A fitted model's guesses for possibly hypothetical materials:

[ML-r²SCAN] hexagonal Ba5In5P (P-6m2): imaginary part of the interband dielectric function at 1.5 eV = 24.5
[ML-r²SCAN+rVV10] orthorhombic In2BiSe (Cmcm): reflectivity (550 nm) = 52.1 %